A fitted model's guesses for real and hypothetical materials (not simulated directly):

Task: estimate the ML-r2SCAN+rVV10 result for amorphous As37Sb23Te40 (remark: a learned potential made the glass).
Answer: mass per unit volume 5.60 g/cc

Task: estimate the ML-r2SCAN+rVV10 result for amorphous (SnO2)0.804(GeO2)0.165(Ga2O3)0.031 (remark: a learned potential made the glass).
Answer: mass per unit volume 6.18 g/cc

Q: What does ML-r2SCAN+rVV10 give for amorphous (In2O3)0.361(ZnO)0.544(SnO2)0.095 (remark: a learned potential made the glass)?
A: The mass per unit volume is 6.47 g/cc.

Q: What does ML-r2SCAN+rVV10 give for amorphous Sb31Se27Te42 (remark: a learned potential made the glass)?
A: The mass per unit volume is 5.60 g/cc.

Task: estimate the ML-r2SCAN+rVV10 result for amorphous Hf40Al35Zr25 oxide (remark: a learned potential made the glass).
Answer: mass per unit volume 6.63 g/cc

Q: What does ML-r2SCAN+rVV10 give for amorphous Ga29Te42Se29 (remark: a learned potential made the glass)?
A: The mass per unit volume is 5.13 g/cc.

Q: What does ML-r2SCAN meta-GGA give for amorphous Fe76Ta11P13 (remark: a learned potential made the glass)?
A: The mass per unit volume is 8.82 g/cc.

Task: estimate the ML-r2SCAN+rVV10 result for amorphous Zn61Mg39 oxide (remark: a learned potential made the glass).
Answer: mass per unit volume 4.50 g/cc

Q: What does ML-r2SCAN+rVV10 give for amorphous Hf59Gd41 oxynitride with 29% N (remark: a learned potential made the glass)?
A: The mass per unit volume is 8.84 g/cc.

Q: What does ML-r2SCAN+rVV10 give for amorphous (TiO2)0.541(Ta2O5)0.176(BaO)0.282 (remark: a learned potential made the glass)?
A: The mass per unit volume is 5.65 g/cc.

Task: estimate the ML-r2SCAN+rVV10 result for amorphous (Al2O3)0.364(HfO2)0.571(Ta2O5)0.064 (remark: a learned potential made the glass).
Answer: mass per unit volume 6.69 g/cc

Task: estimate the ML-r2SCAN+rVV10 result for amorphous Hf71Sc22Al7 oxynitride with 50% N (remark: a learned potential made the glass).
Answer: mass per unit volume 8.44 g/cc

Q: What does ML-r2SCAN+rVV10 give for amorphous As22Sb13Te49Se16 (remark: a learned potential made the glass)?
A: The mass per unit volume is 5.42 g/cc.

Q: What does ML-r2SCAN+rVV10 give for amorphous (Ta2O5)0.504(ZrO2)0.346(BaO)0.15 (remark: a learned potential made the glass)?
A: The mass per unit volume is 7.05 g/cc.

Q: What does ML-r2SCAN+rVV10 give for amorphous (ZrO2)0.8(SiO2)0.2 (remark: a learned potential made the glass)?
A: The mass per unit volume is 4.88 g/cc.

Task: estimate the ML-r2SCAN+rVV10 result for amorphous (ZrO2)0.521(PbO)0.292(SiO2)0.146(Al2O3)0.042 (remark: a learned potential made the glass).
Answer: mass per unit volume 5.75 g/cc

Q: What does ML-r2SCAN+rVV10 give for amorphous (SiO2)0.497(Nb2O5)0.242(BaO)0.261 (remark: a learned potential made the glass)?
A: The mass per unit volume is 3.92 g/cc.

Task: estimate the ML-r2SCAN+rVV10 result for amorphous In56Se29S15 (remark: a learned potential made the glass).
Answer: mass per unit volume 5.72 g/cc

Task: estimate the ML-r2SCAN meta-GGA result for amorphous Zr51Fe19Ti16Co14 (remark: a learned potential made the glass).
Answer: mass per unit volume 6.72 g/cc

Q: What does ML-r2SCAN+rVV10 give for amorphous Ge6Si14Te17Se63 (remark: a learned potential made the glass)?
A: The mass per unit volume is 4.14 g/cc.

Q: What does ML-r2SCAN+rVV10 give for amorphous Ti0.61Ba0.16B0.13Ta0.1O0.801N0.683 (remark: a learned potential made the glass)?
A: The mass per unit volume is 4.84 g/cc.

Q: What does ML-r2SCAN+rVV10 give for amorphous Te10S90 (at.%) (remark: a learned potential made the glass)?
A: The mass per unit volume is 2.46 g/cc.

Q: What does ML-r2SCAN+rVV10 give for amorphous Hf6Te94 (remark: a learned potential made the glass)?
A: The mass per unit volume is 5.82 g/cc.

Task: estimate the ML-r2SCAN+rVV10 result for amorphous Hf31Te69 (remark: a learned potential made the glass).
Answer: mass per unit volume 7.48 g/cc